These calculated values have been blurred a little, so none is exact

zinc-blende GaP, S on P's site next to S on P's site / approximate HSE06 (remark: the host may rearrange around S_P–S_P(0)) / position of the +2/0 level above the VBM 1.32 eV
A-La2O3, Sr substituting for La next to Sr replacing a La atom / approximate HSE06 (remark: the host may rearrange around Sr_La–Sr_La(+1); a lower state of Sr_La–Sr_La(+1) may be missing; the host may rearrange around Sr_La–Sr_La(0)) / energy of the +1/0 transition above the valence band top 0.2 eV
monoclinic HfO2, sulfur substituting for oxygen / approximate HSE06 / location of ε(+4/+2) above the valence band edge 1.67 eV
zinc-blende ZnSe (F-43m), complex of a H atom at an interstitial site and a H interstitial / approximate HSE06 / ε(+2/0) − E_V 0.89 eV
α-quartz SiO2, complex of N replacing an O atom and a vacancy on the O site / approximate HSE06 (remark: N_O–v_O(+2) has rearranged away from the named sites; N_O–v_O(+1) has rearranged away from the named sites) / transition level above valence band (+2/+1) 0.64 eV
4H-SiC, Ge at a site normally held by Si paired with the Ga-on-Si substitution at nearest-neighbour distance / approximate HSE06 / thermodynamic charge transition level (0/-1) from the valence band 0.24 eV
wurtzite GaN, Ca occupying one Ga site in the first coordination shell of a vacancy left by a missing N atom / approximate HSE06 / +1/0 ionization level above the VBM 1.15 eV
α-Al2O3, single Mg atom replacing Al immediately neighbouring Si occupying one Al site / approximate HSE06 / transition level above valence band (+1/0) 0.53 eV
InGaZnO4 (P2/m), N-on-O substitution as a nearest neighbour of Si occupying one Ga site, an ordered alloy / approximate HSE06 / transition level above valence band (+3/+2) 0.84 eV
HfZrO4 (Pc), single La atom replacing Zr as a nearest neighbour of a single Ta atom replacing Hf, an ordered alloy / approximate HSE06 (remark: some electrons of La_Zr–Ta_Hf(-4) may be the host's own) / location of ε(-1/-4) above the valence band edge 5.66 eV
cubic Sc2O3 (Ia-3), F at a site normally held by O immediately neighbouring Si at a site normally held by Sc / approximate HSE06 / transition level above valence band (0/-2) 5.01 eV
wurtzite ZnO, N substituting for O in the first coordination shell of substitutional S on the O site / approximate HSE06 (remark: N_O–S_O(+4) may not be converged; N_O–S_O can rearrange into a lower defect) / +4/+3 charge-state transition energy above the VBM -0.08 eV
diamond cubic Si (Fd-3m), single Te atom replacing Si and one O atom in an interstitial position side by side / approximate HSE06 / position of the +2/+1 level above the VBM 0.42 eV
diamond, beryllium at a carbon site / approximate HSE06 / transition level for 0/-1 relative to the VBM 1.51 eV
monoclinic Ga2O3, Mg occupying one Ga site and a vacancy on the Ga sublattice on neighbouring sites / approximate HSE06 (remark: Mg_Ga–v_Ga(-1) has rearranged away from the named sites; Mg_Ga–v_Ga can rearrange into a lower defect) / energy of the -1/-2 transition above the valence band top 1.99 eV
monoclinic ZrO2 (P21/c), single O vacancy directly beside an empty O lattice site / approximate HSE06 / location of ε(+3/+2) above the valence band edge 3.7 eV
bixbyite In2O3, Ga atom occupying an In site paired with Mo on the In site / approximate HSE06 / +2/+1 level relative to the VBM 2.2 eV
rock-salt MgO, N_O substitution paired with the Mg vacancy / approximate HSE06 (remark: N_O–v_Mg can rearrange into a lower defect) / ε(-2/-3) above the valence band maximum 3.56 eV
2H-WS2, complex of a N_S substitution and tantalum in place of one tungsten atom / approximate HSE06 / thermodynamic charge transition level (-1/-2) from the valence band 0.86 eV
BN (F-43m), magnesium in place of one boron atom next to a vacancy on the boron site / approximate HSE06 (remark: Mg_B–v_B(-4) may not be converged; Mg_B–v_B can rearrange into a lower defect) / ε(-3/-4) above the valence band maximum 5.39 eV
wurtzite AlN (P63mc), nearest-neighbour configuration of one Zn atom in place of a host Al atom and a vacancy on the N sublattice / approximate HSE06 / ε(+1/0) referenced to the valence band edge 1.01 eV
β-Si3N4, nearest-neighbor pair of Si in place of one N atom and O replacing a N atom / approximate HSE06 / (-1/-2) level measured from the valence band maximum 4.28 eV
wurtzite BeO (P63mc), Li atom occupying a Be site next to Li replacing a Be atom / approximate HSE06 / +1/0 thermodynamic level (from VBM) -0.03 eV
sinoite (Si2N2O), B on the Si site paired with P on the Si site / approximate HSE06 / ε(0/-2) above the valence band maximum 4.85 eV
rhombohedral LaAlO3, H interstitial next to an extra, interstitial H atom / approximate HSE06 (remark: at or just beyond a band edge in HSE06) / 0/-2 level relative to the VBM 5.58 eV
tetragonal SrTiO3 (I4/mcm), complex of the Sc-on-Ti substitution and the Sr vacancy at nearest-neighbour separation / approximate HSE06 (remark: sensitive to the host's soft mode; the perfect host can distort, which the reference lacks; the host may rearrange around Sc_Ti–v_Sr(0)) / 0/-3 level relative to the VBM -0.14 eV
α-quartz GeO2 (P3121), Hf_Ge-Hf_Ge complex / approximate HSE06 / +1/0 level relative to the VBM 1.6 eV
bixbyite Y2O3, substitutional Ca on the Y site directly beside substitutional N on the O site / approximate HSE06 / transition level above valence band (+2/+1) 2.06 eV
zinc-blende GaSb, Ga atom occupying a Sb site next to a Si atom occupying a Sb site / approximate HSE06 / transition level for -1/-2 relative to the VBM 0.14 eV
alpha-Ge, vacant Ge site next to a F atom at an interstitial site / approximate HSE06 / transition level above valence band (-2/-3) 0.41 eV
zinc-blende ZnS, nearest-neighbor pair of a vacancy on the Zn site and substitutional Ag on the Zn sublattice / approximate HSE06 (remark: the host may rearrange around Ag_Zn–v_Zn(0); Ag_Zn–v_Zn can rearrange into a lower defect) / ε(0/-1) − E_V 0.23 eV